Estimated by a model fitted to DFT

- 2H-MoS2 (P63/mmc), Ca on Mo's site next to N on S's site: estimated HSE06 binding energy (positive if they attract) (Ca_Mo(0) + N_S(0) → Ca_Mo–N_S(0)) 0.9 eV
- CuAu-I ordered InGaAs2, (F_i–Ca_Ga) defect complex, ordered mixed crystal: ML-estimated HSE06 binding energy (positive if they attract) (between neutral defects) 0.85 eV
- rutile GeO2 (P4_2/mnm), (Sr_Ge–Ba_Ge) defect complex: ML-predicted HSE06 binding energy (positive if they attract) (Fermi level at mid-gap) 0.45 eV
- wurtzite AlN (P63mc), Cl on N's site next to Zr on Al's site: surrogate HSE06 binding energy (positive if they attract) (Fermi level at the valence band's top) -1.13 eV
- α-Al2O3 (R-3c), Sc on Al's site next to Zn on Al's site: ML-predicted HSE06 binding energy (positive if they attract) (Sc_Al(0) + Zn_Al(-1) → Sc_Al–Zn_Al(-1)) 0.11 eV
- baddeleyite-type HfO2, (K_i–Fe_i) defect complex: surrogate HSE06 binding energy (positive if they attract) (Fe_i(0) + K_i(+1) → Fe_i–K_i(+1)) 0.21 eV
- β-Si3N4, (Sc_Si–O_N) defect complex: ML-HSE06 binding energy (positive if they attract) (Fermi level at mid-gap) 1.61 eV
- wurtzite ZnO (P63mc), Mg on Zn's site next to interstitial Co: ML-HSE06 binding energy (positive if they attract) (Mg_Zn(0) + Co_i(+1) → Mg_Zn–Co_i(+1)) -0.02 eV
- α-GaN, (F_i–Si_N) defect complex: estimated HSE06 binding energy (positive if they attract) (Si_N(+5) + F_i(+1) → Si_N–F_i(+6)) 3.41 eV
- ZnTe (F-43m), O on Te's site next to Sc on Zn's site: estimated HSE06 binding energy (positive if they attract) (between neutral defects) 0.56 eV
- cubic C (Fd-3m), (Li_i–Co_i) defect complex: ML-HSE06 binding energy (positive if they attract) (Fermi level at the conduction band's bottom) 2.06 eV
- monoclinic Ga2O3, (V_Ga–Mn_Ga) defect complex: estimated HSE06 binding energy (positive if they attract) (Fermi level at mid-gap) 0.92 eV